Surrogate-model predictions

Calculations on a nearest-neighbor pair of Ti in place of one Hf atom and a Ta_Hf substitution in monoclinic HfO2 with ML-estimated HSE06 (remark: shallow levels aren't counted) yield a +2/+1 level below the conduction band minimum of 5.58 eV.
Calculations on Na on Ga's site next to Sc on Ga's site in wurtzite GaN (P63mc) with ML-estimated HSE06 (remark: shallow levels aren't counted) yield a E(+1/0) − E_VBM of 0.08 eV.
With ML-HSE06, we obtain for Ga on Al's site next to interstitial Ni in alpha-Al2O3 (R-3c) a pair binding energy at total charge +1 of 0.11 eV.
Calculations on Sr on the C sublattice adjacent to Al substituting for C in 4H-SiC (P63mc) with surrogate HSE06 yield a complex binding energy for total charge +1 of 1.71 eV.